# Learned estimates of DFT results for materials that may not exist (not first-principles results)

Within ML-r²SCAN, the (10-13) surface of Ca5Ag4SnRuPt8 (P3) is found to have a WF of 3.74 eV.
Within ML-r²SCAN, a dilute Fe dopant in Ir (P63/mmc) is found to have a dissolution energy from the elemental solute of -0.41 eV.